At the ML-r²SCAN with HSE06's shift level, glassy Hf–Si–O–N (23.5 at.% Hf, 15 at.% Si, 30.8 at.% O and 30.8 at.% N) (remark: a learned potential made the glass; this method failed a lab check) shows an estimated optical band gap (Tauc) of 3.69 eV. At the ML-r²SCAN with HSE06's shift level, glassy Ta–Ba–Si–O (18.6 at.% Ta, 10.8 at.% Ba, 4.4 at.% Si and 66.2 at.% O) (remark: a learned potential made the glass; this method failed a lab check) shows an estimated optical band gap (Tauc) of 5.06 eV. According to ML-r²SCAN with HSE06's shift, glassy Ti–Ta–Zn–O (26.2 at.% Ti, 4.4 at.% Ta, 3 at.% Zn and 66.4 at.% O) (remark: a learned potential made the glass; this method failed a lab check) has an estimated optical band gap (Tauc) of 4.07 eV. According to ML-r²SCAN with HSE06's shift, amorphous Zn22Se60Al18 (remark: a learned potential made the glass; this method failed a lab check) has an estimated optical band gap (Tauc) of 2.13 eV. According to ML-r²SCAN with HSE06's shift, amorphous Hf52Ta24Y20Mg4 oxide (remark: a learned potential made the glass; this method failed a lab check) has an estimated optical band gap (Tauc) of 5.04 eV. At the ML-r²SCAN with HSE06's shift level, amorphous Ba30Y27W24Zr19 oxide (remark: a learned potential made the glass; this method failed a lab check) shows an estimated optical band gap (Tauc) of 4.59 eV. According to ML-r²SCAN with HSE06's shift, amorphous Sb82Ta18 oxide (remark: a learned potential made the glass; this method failed a lab check) has an estimated optical band gap (Tauc) of 3.45 eV. At the ML-r²SCAN with HSE06's shift level, amorphous La68Al32 oxide (remark: a learned potential made the glass; this method failed a lab check) shows an estimated optical band gap (Tauc) of 5.31 eV. According to ML-r²SCAN with HSE06's shift, amorphous Ti51La49 oxide (remark: a learned potential made the glass; this method failed a lab check) has an estimated optical band gap (Tauc) of 4.51 eV. At the ML-r²SCAN with HSE06's shift level, glassy Al–B–O–N (28.5 at.% Al, 12.8 at.% B, 52.3 at.% O and 6.5 at.% N) (remark: a learned potential made the glass; this method failed a lab check) shows an estimated optical band gap (Tauc) of 5.78 eV. According to ML-r²SCAN with HSE06's shift, glassy Hf–Si–Y–O (22.6 at.% Hf, 5.8 at.% Si, 5.8 at.% Y and 65.7 at.% O) (remark: a learned potential made the glass; this method failed a lab check) has an estimated optical band gap (Tauc) of 5.66 eV. At the ML-r²SCAN with HSE06's shift level, glassy Al–P–O (31.1 at.% Al, 6.4 at.% P and 62.5 at.% O) (remark: a learned potential made the glass; this method failed a lab check) shows an estimated optical band gap (Tauc) of 6.08 eV. At the ML-r²SCAN with HSE06's shift level, glassy Lu–Hf–Ti–O (17.8 at.% Lu, 14.2 at.% Hf, 4.4 at.% Ti and 63.7 at.% O) (remark: a learned potential made the glass; this method failed a lab check) shows an estimated optical band gap (Tauc) of 4.43 eV. At the ML-r²SCAN with HSE06's shift level, glassy Sn–Al–In–O (18.8 at.% Sn, 9.4 at.% Al, 8 at.% In and 63.8 at.% O) (remark: a learned potential made the glass; this method failed a lab check) shows an estimated optical band gap (Tauc) of 2.61 eV. According to ML-r²SCAN with HSE06's shift, glassy Hf–Si–Pb–O–N (25.7 at.% Hf, 6.5 at.% Si, 4 at.% Pb, 54.2 at.% O and 9.6 at.% N) (remark: a learned potential made the glass; this method failed a lab check) has an estimated optical band gap (Tauc) of 3.97 eV. According to ML-r²SCAN with HSE06's shift, amorphous Si83Al17 oxynitride with 60% N (remark: a learned potential made the glass; this method failed a lab check) has an estimated optical band gap (Tauc) of 5.04 eV. At the ML-r²SCAN with HSE06's shift level, glassy Ti–Nb–Bi–O (13.5 at.% Ti, 10.9 at.% Nb, 8.6 at.% Bi and 67.1 at.% O) (remark: a learned potential made the glass; this method failed a lab check) shows an estimated optical band gap (Tauc) of 3.83 eV. According to ML-r²SCAN with HSE06's shift, glassy Ta–Nb–Bi–O (14.1 at.% Ta, 9.2 at.% Nb, 7.4 at.% Bi and 69.3 at.% O) (remark: a learned potential made the glass; this method failed a lab check) has an estimated optical band gap (Tauc) of 4.14 eV. According to ML-r²SCAN with HSE06's shift, glassy Si–Ti–Sr–O (26.6 at.% Si, 4.5 at.% Ti, 3.4 at.% Sr and 65.5 at.% O) (remark: a learned potential made the glass; this method failed a lab check) has an estimated optical band gap (Tauc) of 4.76 eV. At the ML-r²SCAN with HSE06's shift level, glassy Si–Hf–O (29.7 at.% Si, 3.7 at.% Hf and 66.7 at.% O) (remark: a learned potential made the glass; this method failed a lab check) shows an estimated optical band gap (Tauc) of 6.68 eV. At the ML-r²SCAN with HSE06's shift level, glassy Ga–Sn–O (29 at.% Ga, 9.2 at.% Sn and 61.8 at.% O) (remark: a learned potential made the glass; this method failed a lab check) shows an estimated optical band gap (Tauc) of 2.87 eV. According to ML-r²SCAN with HSE06's shift, glassy Nb–B–Mg–Te–O (18.6 at.% Nb, 6.8 at.% B, 3.6 at.% Mg, 3.6 at.% Te and 67.4 at.% O) (remark: a learned potential made the glass; this method failed a lab check) has an estimated optical band gap (Tauc) of 4.11 eV. At the ML-r²SCAN with HSE06's shift level, glassy Lu–Ge–Ga–O (20 at.% Lu, 14.8 at.% Ge, 2.2 at.% Ga and 63 at.% O) (remark: a learned potential made the glass; this method failed a lab check) shows an estimated optical band gap (Tauc) of 4.59 eV. At the ML-r²SCAN with HSE06's shift level, glassy La–W–O (35.1 at.% La, 3.1 at.% W and 61.8 at.% O) (remark: a learned potential made the glass; this method failed a lab check) shows an estimated optical band gap (Tauc) of 4.46 eV.